1. Ni [Fm-3m], dilute Zn solute: ML-r²SCAN enthalpy of dissolution of the solute from its elemental form -0.4 eV
2. a-As55Si12Te33: ML-r²SCAN+D3 (remark: a learned potential made the glass) form. energy 0.1 eV per atom
3. Dy2Sc3Cr6Ge4Ir11 [P4/mmm, #123]: ML-r²SCAN unscreened plasma frequency 2.3 eV
4. NaPbCrCl6 [P-31c]: ML-r²SCAN+U+rVV10 formation energy -1.5 eV per atom
5. PbBiVO5 [C2/m, #12], Tl replacing Pb (Tl_Pb), defect formation energy minimized over growth conditions: ML-r²SCAN with HSE06 band edges (remark: further charges may be stable) ΔHf (EF = E_VBM + Eg/2) 0.2 eV
6. Pt2HfBa [P63/mmc, #194], (0001) facet: ML-r²SCAN E_surf 0.6 J/m2
7. junction between GaAs1−xSbx (x = 0.6875) and GaAs, coherently strained to (001)-oriented Al0.9375Ga0.0625As: ML-HSE06 + spin-orbit coupling (remark: this method failed a lab check) valence band lineup (first layer measured from the second layer) 0.8 eV
8. Ca(001)/corundum-structured Al2O3(01−12) interface: ML-r²SCAN+rVV10 with HSE06 band edges n-SBH 2.8 eV